At the ML-r2SCAN level, the (101) surface of ThTiS4 in I41/acd shows a specific surface energy of 0.45 J/m2.

According to ML-r2SCAN, the (11-20) surface of Sc2Si in R-3 has a specific surface energy of 1.36 J/m2.

At the ML-r2SCAN+rVV10 level, the (100) surface of Mg4ZnBe3S8 in C2 shows a specific surface energy of 0.76 J/m2.

At the ML-r2SCAN+rVV10 level, the (1 0 0) facet of Co1 Ga3 in Pm-3m shows a specific surface energy of 1.07 J/m2.

At the ML-r2SCAN+rVV10 level, the (010) surface of TeOF2 in Pca21 shows a specific surface energy of 0.27 J/m2.

According to ML-r2SCAN, the (0001) facet of C1 Hf6 Zr2 in P-3m1 has a specific surface energy of 1.82 J/m2.

At the ML-r2SCAN level, the (1 1 4) facet of Cr1 Mn1 in P4/nmm shows a specific surface energy of 2.05 J/m2.

At the ML-r2SCAN level, the (0 0 1) facet of Bi1 O3 Tl3 in P21/m shows a specific surface energy of 0.09 J/m2.

According to ML-r2SCAN, the (1 1 1) facet of Au1 Pd1 Zn2 in Pmma has a specific surface energy of 1.13 J/m2.

At the ML-r2SCAN level, the (100) surface of Ni23P6 in Fm-3m shows a specific surface energy of 2.11 J/m2.

According to ML-r2SCAN, the (1 1 0) facet of B1 C4 In1 Ti7 in P4/mbm has a specific surface energy of 2.11 J/m2.

At the ML-r2SCAN level, the (10-11) surface of Ni11Sb in P-3m1 shows a specific surface energy of 1.93 J/m2.

At the ML-r2SCAN+rVV10 level, the (1 0 0) facet of Ba1 Sb3 in C2/m shows a specific surface energy of 0.54 J/m2.

According to ML-r2SCAN, the (111) surface of RuFe4 in Fmmm has a specific surface energy of 2.59 J/m2.

According to ML-r2SCAN, the (211) surface of LiLaC in I41md has a specific surface energy of 0.70 J/m2.

At the ML-r2SCAN level, the (10-10) surface of Ta2PtGa3 in P63/mmc shows a specific surface energy of 1.71 J/m2.